Estimated by a model fitted to DFT

compound	theory	remark	interfacial work of separation [J/m^2]
D0a Cu3Al(100)/cubic MgAg(110)	estimated r2SCAN+rVV10	-	2.49
cubic LaRh2(100)/hexagonal PtSb(10-10)	estimated r2SCAN+rVV10	-	2.81
Pbcn W2C(010) on R-3m LiRhO2(0001)	estimated r2SCAN+rVV10	this method failed a lab check: work of separation	1.62
TaN(10-11) [P-6m2]/tetragonal Nb5Te4(110)	estimated r2SCAN+rVV10	-	2.04